Estimates from a network trained on simulations for possibly hypothetical materials (not simulated directly).

Calculations on NaTa0.25Sb0.75O3/Sr0.5Pb0.5Hf0.5Ge0.5O3 on NdGaO3(001) with an ML model of a dielectric-dependent hybrid with spin–orbit coupling (remark: this method failed a lab check) yield a valence band offset E_v(NaTa0.25Sb0.75O3) − E_v(Sr0.5Pb0.5Hf0.5Ge0.5O3) of -1.69 eV.

Calculations on a LaSc0.75Y0.25O3/barium zirconate heterostructure, (001) orientation, at the in-plane lattice constant of BaZr0.75Sn0.25O3 with an ML model of a dielectric-dependent hybrid with spin–orbit coupling (remark: this method failed a lab check) yield a valence band offset E_v(LaSc0.75Y0.25O3) − E_v(BaZrO3) of 0.28 eV.

With an ML model of a dielectric-dependent hybrid with spin–orbit coupling, we obtain for a lanthanum scandate/PbZr0.25Ti0.75O3 heterostructure, (001) orientation, at the in-plane lattice constant of LaScO3 (remark: this method failed a lab check) a valence band offset E_v(LaScO3) − E_v(PbZr0.25Ti0.75O3) of -1.00 eV.

With an ML model of a dielectric-dependent hybrid with spin–orbit coupling, we obtain for a β-AlIn0.5Ga0.5O3/β-(Al0.375Ga0.625)2O3 heterostructure, (010) orientation, at the in-plane lattice constant of β-Ga2O3 (remark: this method failed a lab check) a valence band offset E_v(β-AlIn0.5Ga0.5O3) − E_v(β-Al0.75Ga1.25O3) of -0.07 eV.

Calculations on a silver niobate/BaZr0.5Ti0.5O3 heterostructure, (001) orientation, at the in-plane lattice constant of NdGaO3 with an ML model of a dielectric-dependent hybrid with spin–orbit coupling (remark: this method failed a lab check) yield a valence band offset E_v(AgNbO3) − E_v(BaZr0.5Ti0.5O3) of 1.01 eV.

Calculations on a β-(Al0.375Ga0.625)2O3/β-AlGaO3 heterostructure, (−201) orientation, at the in-plane lattice constant of β-Al1.5In0.25Ga0.25O3 with an ML model of a dielectric-dependent hybrid with spin–orbit coupling (remark: this method failed a lab check) yield a valence band offset E_v(β-Al0.75Ga1.25O3) − E_v(β-AlGaO3) of 0.07 eV.

Calculations on a La0.5Bi0.5Ga0.75In0.25O3/Sr0.5Pb0.5Zr0.5Sn0.5O3 heterostructure, (001) orientation, at the in-plane lattice constant of NdScO3 with an ML model of a dielectric-dependent hybrid with spin–orbit coupling (remark: this method failed a lab check) yield a valence band offset E_v(La0.5Bi0.5Ga0.75In0.25O3) − E_v(Sr0.5Pb0.5Zr0.5Sn0.5O3) of 0.00 eV.

Calculations on a Ba0.5Pb0.5Hf0.25Sn0.75O3/SrHf0.25Sn0.75O3 heterostructure, (001) orientation, at the in-plane lattice constant of LaScO3 with an ML model of a dielectric-dependent hybrid with spin–orbit coupling (remark: this method failed a lab check) yield a valence band offset E_v(Ba0.5Pb0.5Hf0.25Sn0.75O3) − E_v(SrHf0.25Sn0.75O3) of 0.69 eV.